Estimated by a model fitted to DFT

bixbyite Y2O3, nearest-neighbour pair of the Al-on-Y substitution and S substituting for O by ML-predicted HSE06 (remark: shallow levels aren't counted) => transition level for +4/+2 relative to the VBM 1.32 eV
bulk 2H-MoS2, Se on S's site next to Y on Mo's site by estimated HSE06 => binding energy (positive if they attract) (Fermi level at the valence band's top) -0.01 eV
hexagonal GaN, F_i interstitial beside interstitial Cl by estimated HSE06 => reaction energy gain for Cl_i(+1) + F_i(+1) → Cl_i–F_i(+2) 0.53 eV
zinc-blende GaAs, W-on-Ga substitution directly beside a vacancy on the Ga sublattice by ML-predicted HSE06 => pair binding energy at total charge -1 1.43 eV
diamond-cubic Ge in Fd-3m, extra Li atom between lattice sites and N at an interstitial site on neighbouring sites by surrogate HSE06 (remark: shallow levels aren't counted) => +1/0 ionization level above the VBM 0.08 eV
zinc-blende InP, As_P-P_In pair by ML-predicted HSE06 (remark: shallow levels aren't counted) => location of ε(+2/+1) above the valence band edge 0.81 eV
β-Si3N4, Ga_Si substitutional defect directly beside Sc at a site normally held by Si by surrogate HSE06 => reaction energy gain for Ga_Si(0) + Sc_Si(0) → Ga_Si–Sc_Si(0) 0.37 eV
zinc-blende GaSb, Mo_int carrying total charge +3 by ML-predicted HSE06 => migration enthalpy 1.61 eV
β-Ga2O3, Na at a site normally held by Ga as a nearest neighbour of the Fe-on-Ga substitution by surrogate HSE06 => equilibrium binding energy at the host's own trapped hole's level 0.2 eV
monoclinic HfO2, P substituting for Hf adjacent to the In_Hf substitutional defect by estimated HSE06 => binding energy (positive if they attract) (In_Hf(+1) + P_Hf(+1) → In_Hf–P_Hf(+2)) 0.49 eV
diamond cubic Si, extra, interstitial C atom next to a Li interstitial by ML-predicted HSE06 => complex binding energy, C_i(0) + Li_i(+1) → C_i–Li_i(+1) 0.71 eV
HfZrO4 in Pc, Ti_Zr substitutional defect as a nearest neighbour of Ga at a site normally held by O, an ordered alloy by ML-estimated HSE06 => binding energy (attraction positive) for Ga_O(+5) + Ti_Zr(0) → Ga_O–Ti_Zr(+5) 1.12 eV
Sc2O3, Fe on interstitial sites in charge state +1, bixbyite by ML-predicted HSE06 => migration barrier 1.1 eV
rutile (TiO2), nearest-neighbour pair of substitutional Mg on the Ti site and Na at an interstitial site by ML-predicted HSE06 (remark: shallow levels aren't counted) => location of ε(+1/-1) above the valence band edge 0.43 eV
monoclinic ZrO2 in P21/c, Ti_Zr substitution beside substitutional molybdenum on the zirconium sublattice by ML-predicted HSE06 (remark: shallow levels aren't counted) => location of ε(0/-1) above the valence band edge 3.71 eV
bulk 2H-WSe2, I interstitial in charge state -1 by estimated r2SCAN => long-range migration barrier 1.2 eV
rutile SnO2, nearest-neighbour configuration of the O_Sn substitutional defect and W on the Sn sublattice by ML-estimated HSE06 => stabilization energy of the pair in O_Sn(-2) + W_Sn(+1) → O_Sn–W_Sn(-1) 2.02 eV
h-BN in P63/mmc, complex of the Ga-on-B substitution and C substituting for B at nearest-neighbour separation by estimated HSE06 => binding energy with pair and constituents neutral 0.33 eV
wurtzite ZnO in P63mc, nearest-neighbor pair of a Cu interstitial and Be replacing a Zn atom by estimated HSE06 (remark: shallow levels aren't counted) => ε(+2/+1) − E_V 1.05 eV
orthorhombic Si2N2O, single In atom replacing Si and Te at a site normally held by O side by side by ML-HSE06 => fixed-charge binding energy (q = +1) 2.39 eV
bixbyite In2O3, +1 state of mobile interstitial H by ML-predicted r2SCAN => kinetic barrier to long-range diffusion 0.77 eV
wurtzite AlN, Sn_Al-Na_i pair by ML-predicted HSE06 => binding energy for E_F pinned at mid-gap -0.5 eV
α-quartz SiO2, complex of a Ca_Si substitution and an extra, interstitial Cu atom by surrogate HSE06 (remark: shallow levels aren't counted) => transition level for 0/-1 relative to the VBM 2.84 eV
2H-WS2 in P63/mmc, Mg_W-Y_W pair by surrogate HSE06 (remark: shallow levels aren't counted) => transition level for 0/-1 relative to the VBM 0.41 eV